Compound & Space group & Method & Heat capacity per unit mass at constant volume and 298 K [J/g·K] \\
\hline
orthorhombic Al5Co6Zn & #65 & ML-r2SCAN meta-GGA & 0.465 \\
rhombohedral AlGaRb2Te4 & #146 & ML-r2SCAN meta-GGA & 0.246 \\
trigonal WCoCaO6 & #163 & ML-r2SCAN+U & 0.431 \\
monoclinic Sn4Bi2Se7 & #12 & ML-r2SCAN+rVV10 & 0.218 \\
hexagonal V3InO9 & #188 & ML-r2SCAN meta-GGA & 0.574 \\
CsLiTlI3 & Cmcm & ML-r2SCAN+rVV10 & 0.200 \\
monoclinic La2AtBr5 & #6 & ML-r2SCAN+rVV10 & 0.220 \\
orthorhombic NiTiP & #62 & ML-r2SCAN meta-GGA & 0.474 \\
orthorhombic PtTaP & #62 & ML-r2SCAN meta-GGA & 0.167 \\
orthorhombic Mn3Sr4O10 & #64 & ML-r2SCAN+U & 0.491 \\
Sc3NiAlSe7 & P63 & ML-r2SCAN+rVV10 & 0.364 \\
trigonal W2LiNaO4 & #164 & ML-r2SCAN meta-GGA & 0.335 \\
Na2UWO7 & Ama2 & ML-r2SCAN meta-GGA & 0.383 \\
cubic BiTeSe & #198 & ML-r2SCAN meta-GGA & 0.178 \\
Bi2Ge3O9 & P63/m & ML-r2SCAN meta-GGA & 0.334 \\
tetragonal PdTlPS4 & #140 & ML-r2SCAN meta-GGA & 0.325 \\